Surrogate-model predictions

Q: What does ML-hybrid DFT (HSE06) give for the complex formed by a Li interstitial and the Si self-interstitial in Si?
A: The binding energy Eb (energy cost of separating the pair) for (Li_i–Si_i)⁰ formed from Li_i¹⁺ + Si_i¹⁻ is 1.16 eV.

Q: What does ML-hybrid DFT (HSE06) give for the complex formed by a Li substitutional on Ge and a P substitutional on O in tetragonal GeO2?
A: The binding energy Eb (energy cost of separating the pair) for (Li_Ge–P_O)⁴⁺ formed from Li_Ge¹⁻ + P_O⁵⁺ is 7.09 eV.